CuBi (Pbca), (502) surface by ML-r2SCAN meta-GGA → specific surface energy 0.38 J/m^2
Y2Fe3Pd (R-3m), (10-11) surface by ML-r2SCAN meta-GGA → specific surface energy 1.59 J/m^2
rhombohedral InCrIr (#166), (11$\bar{2}$9) face by ML-r2SCAN meta-GGA → specific surface energy 1.49 J/m^2
K2Au3Br (P-3m1), (0001) surface by ML-r²SCAN+rVV10 → specific surface energy 0.30 J/m^2
orthorhombic KCdGa$_2$As$_3$ (#40), (102) face by ML-r2SCAN meta-GGA → specific surface energy 0.44 J/m^2
triclinic Sr$_8$Sc$_7$VO$_{24}$ (#2), (02$\bar{3}$) face by ML-r2SCAN meta-GGA → specific surface energy 1.10 J/m^2
TbRuB2 (Pnma), (210) surface by ML-r2SCAN meta-GGA → specific surface energy 2.14 J/m^2
rhombohedral ordered In$_{0.125}$Ga$_{0.875}$ (#166), (01$\bar{1}$5) face by ML-r2SCAN meta-GGA → specific surface energy 0.43 J/m^2